The numbers that follow are not calculations or measurements: all are machine-learned estimates of what the specified method would give. Some random noise has been added.

Note on the Cu–Zn complex (Cu_i–Zn_Ga) in monoclinic gallium sesquioxide: pairing energy (positive if bound) for neutral defects with surrogate DFT-HSE06 is 4.12 eV.
The surrogate DFT-HSE06 number for the complex binding energy for neutral pair from neutral constituents (positive if bound) of Sb incorporated on the Te sublattice paired with interstitial O (Sb$_{Te}$–O$_{i}$) in cubic cadmium telluride is about 1.1 eV.
The surrogate DFT-HSE06 value of the complex binding energy (> 0 is attractive) for neutral defects for a pair made of a selenium vacancy and interstitial iron (V_Se–Feᵢ) in zinc-blende SeZn (#216) is 1.9 eV.
Surrogate DFT-HSE06 | the complex formed by Na in an interstitial position and Ag in an interstitial position in alpha-quartz silica | binding energy (positive if they attract) (between neutral defects) | 1.22 eV
We consider a Ru–Br defect pair (Ru_{i}–Br_{O}) in ferroelectric orthorhombic HfO2, for which the surrogate DFT-HSE06 E_bind (positive means attraction) for neutral defects is about -0.5 eV.
Within surrogate DFT-HSE06, the pairing energy (neutral pair from neutral constituents, positive if bound) for substitutional Ag paired with substitutional Sb (Ag_{C}–Sb_{C}) in diamond (carbon) comes to 2.30 eV.
The value we adopt for the surrogate DFT-HSE06 binding energy (positive if they attract) (between neutral defects) of S substituting for P paired with Sb substituting for In in zinc-blende InP is 1.0 eV.
If surrogate DFT-HSE06 is used for Ba on Zr's site next to Zn on Zr's site in HfZrO4 (Pc, an ordered alloy), the resulting binding energy (positive if they attract) (between neutral defects) is about 0.6 eV.
Within the surrogate DFT-HSE06 approximation, the binding energy Eb for neutral defects (positive means attraction) for F on O's site next to interstitial Zn in ceria (CeO2) (Fm-3m) takes the value about 0.7 eV.
Note that the surrogate DFT-HSE06 binding energy (positive if they attract) (between neutral defects) for the Va_{Al}-Cr_{i} complex in rhombohedral AlLaO3 is 10.5 eV.
